Rough figures, taken from calculations and perturbed at random

| Formula | Space group | System | Theory | Remark | Result |
|---|---|---|---|---|---|
| α-Al2O3 | - | complex of a Ca atom occupying an Al site and an extra, interstitial Cu atom | approximate HSE06 | - | binding energy associated with Ca_Al(-1) + Cu_i(+2) → Ca_Al–Cu_i(+1) 1.44 eV |
| 3C-SiC | - | vacancy-assisted Ga on Si sites (with V_Si), q = -2, unpaired electrons: 3 | approximate r2SCAN | The lowest form has the vacancy as far from the guest as the definition allows, so they may repel, and be kept together only by the definition; If the spin changes on the way, to 1 unpaired electrons, the barrier in r2SCAN could be as low as 3.69 eV; If the spin changes on the way, to 1 unpaired electrons, the barrier in HSE06 could be as low as 3.60 eV | migration barrier (in all three dimensions) 3.86 eV |
| sinoite (Si2N2O) | - | substitutional C on the N sublattice | approximate HSE06 | - | +1/0 level, VBM-referenced 0.15 eV |
| Hf0.5Zr0.5O2 in hafnia's polar orthorhombic form, with Hf and Zr in alternate (001) planes | - | La_Zr substitution beside a C atom occupying an O site | approximate HSE06 | - | energy of the +1/0 transition above the valence band top 3.71 eV |
| InGaZnO4 | P2/m | nearest-neighbor pair of a W_In substitution and tin substituting for gallium, an ordered alloy | approximate HSE06 | Sn_Ga–W_In(+2) can rearrange into a lower defect | binding energy (positive if they attract) (Sn_Ga(+1) + W_In(+1) → Sn_Ga–W_In(+2)) -0.32 eV |
| monoclinic HfO2 | - | S on O's site next to interstitial Li | approximate HSE06 | some electrons of S_O–Li_i(0) may be the host's own; a level of S_O–Li_i may be missing | pair binding energy (S_O(0) + Li_i(0) → S_O–Li_i(0)) -0.31 eV |
| α-GaN | - | interstitial H atom directly beside the Mn-on-Ga substitution | approximate HSE06 | at or just beyond a band edge in HSE06 | ε(0/-1) − E_V 2.95 eV |
| silicon | - | Sn_Si-H_i pair | approximate HSE06 | - | binding energy evaluated at the conduction band's bottom -0.13 eV |
| w-AlN | - | Ge on Al's site next to Y on Al's site | approximate HSE06 | the host may rearrange around Ge_Al–Y_Al(-1) | binding energy associated with Ge_Al(-1) + Y_Al(0) → Ge_Al–Y_Al(-1) 0.64 eV |
| HfSiO4 | I41/amd | fluorine in place of one oxygen atom paired with substitutional nitrogen on the oxygen sublattice | approximate HSE06 | - | E_B (neutral) 4.1 eV |
| rutile TiO2 | - | F_O-V_O complex | approximate HSE06 | sensitive to the host's soft mode | binding energy for E_F pinned at the host's own trapped electron's level -0.39 eV |
| SiO2 | P3221 | interstitially diffusing Fe in the +2 charge state, α-quartz, unpaired electrons: 4 | approximate r2SCAN | - | activation energy for migration (along [0 0 1]) 0.1 eV |
| bulk 2H-MoS2 | - | +1 state of Cu_int | approximate r2SCAN | - | migration barrier (within the (0 0 1) plane) 0.49 eV |
| SiGe, ordered as zinc blende (the real alloy is random) | - | nearest-neighbor pair of interstitial O and a B_Si substitution | approximate HSE06 | at or just beyond a band edge in HSE06 | ε(+1/-1) − E_V -0.28 eV |
| ZrO2 | P21/c | W in interstitial configuration with charge +6, monoclinic | approximate r2SCAN | r2SCAN's barrier changed by -0.81 eV from the smaller supercell to the larger, so it may not be converged in the cell's size; The r2SCAN search in 96 sites also met a path whose top is at only about 2.0 eV | migration barrier (along [1 0 1]) 2.25 eV |
| cubic BN | - | Si_B-H_i pair | approximate HSE06 | - | energy gain upon Si_B(+1) + H_i(+1) → Si_B–H_i(+2) -0.6 eV |
| zinc-blende gallium antimonide | - | interstitial vanadium diffusion, q=+1, unpaired electrons: 4 | approximate r²SCAN | In r2SCAN, at the lowest form, a mostly filled level lies 0.12 eV above the host's conduction edge, so with that method's gap the defect may not hold this charge there | 3D migration barrier 0.64 eV |
| rhombohedral LaAlO3 | - | nearest-neighbour pair of F on the O sublattice and an interstitial H atom | approximate HSE06 | - | transition level for +2/0 relative to the VBM 3.43 eV |
| zinc-blende ZnTe | - | single Zn vacancy adjacent to a single P atom replacing Te | approximate HSE06 | P_Te–v_Zn can rearrange into a lower defect | complex binding energy for total charge -1 0.26 eV |
| bixbyite In2O3 | Ia-3 | complex of nitrogen replacing an oxygen atom and silicon substituting for indium | approximate HSE06 | the host may rearrange around N_O–Si_In(+2) | ε(+2/0) referenced to the valence band edge 2.09 eV |
| sphalerite (ZnS) | - | single H interstitial immediately neighbouring one Ag atom in place of a host Zn atom | approximate HSE06 | - | binding energy evaluated at the valence band's top 0.42 eV |